Estimates, from a fitted model

Columns: ML-estimated fundamental band gap [eV]; ML-estimated volume per atom V₀ [Å³]; ML-estimated maximum zone-centre phonon frequency [cm⁻¹]; ML-estimated thermal conductivity [W/(cm K)]; ML-estimated melting point T_m [K]
Sr5B3IO9: 5.01, 15.5, 1375, 0.0160, 1704
Cd0.7Zn0.3Te: 1.70, 32, 173, 0.0257, 1291
SbPSe3: 1.53, 26, 428, 0.0095, 730
Cs2GeI4Br2: 1.46, 41, 219, 0.00371, 671
Y7ZrV3Se4O16: 1.51, 14.9, 777, 0.0214, 1861
V2Cu4O9: 1.92, 11.5, 914, 0.0255, 1266
In0.6Al0.77As0.23P0.4: 1.09, 22, 397, 0.132, 968
boron selenide: 2.29, 22, 903, 0.087, 762
Al0.1Rh1.9Se3: 0.48, 18.2, 315, 0.0260, 1365
Zn3As1.85P0.15: 0.98, 20, 298, 0.0249, 1279
Cs2Al2Si2Bi2Te11: 1.00, 36, 457, 0.00387, 931
Bi0.2La0.8OBr: 3.81, 21, 500, 0.0126, 1486
Sr3S4: 2.61, 26, 359, 0.0168, 1543
InHg4As1.74Br4.26: 1.99, 29, 248, 0.00357, 607
ScAuSe3: 0.99, 24, 276, 0.0142, 1173
CdCsAsO4: 4.05, 17.9, 876, 0.0170, 1235
KIn0.15Sb0.85P2S6: 2.69, 25, 572, 0.0094, 802
LiGa2AgS4: 3.11, 21, 405, 0.0186, 1219
KAl0.11Te1.89O6: 1.75, 14.6, 833, 0.0291, 1239
WSm3O6Br3: 3.32, 16.5, 747, 0.0125, 1652
Pb0.89Ni0.11TaO4: 3.18, 13.2, 861, 0.0182, 1550
IrBi2Ba8O14: 0.91, 18.1, 646, 0.0113, 1571
Tl1.5Rb4.5CuTe2O10: 2.36, 17.7, 707, 0.0116, 1112
PrBr3O9: 4.98, 15.5, 858, 0.0134, 691
Cd0.08Zn0.92Se: 2.55, 23, 224, 0.059, 1620
In0.5P0.45Ga0.5As0.55: 1.42, 24, 349, 0.080, 1259
SiPbSeO6: 4.30, 12.6, 916, 0.0257, 1164
POCl: 4.92, 23, 997, 0.0323, 339
Nb2RbAsS10: 1.81, 24, 543, 0.0122, 952
CsZr0.63W1.37O6: 3.51, 16.2, 990, 0.0155, 1537
DyInO3: 3.65, 14.0, 623, 0.091, 2344
HgRb2Te2: 2.17, 41, 160, 0.0057, 880